Cd(0001) on HfO2(110) (polar orthorhombic hafnia structure) | ML-r²SCAN+rVV10 with HSE06 band edges | electron barrier 2.49 eV
RuSi2O6 [P4_2/mnm, no. 136] | ML-r²SCAN, with HSE06's ε∞ | static dielectric constant 13.2
amorphous In0.49Sn0.3Si0.13Hf0.08O1.755 | ML-r²SCAN+rVV10 (remark: a learned potential made the glass) | density 6.45 g/cm³
Ba3PdAu2Rh9 [I-4, no. 82] | ML-r2SCAN | estimated band gap 0.00 eV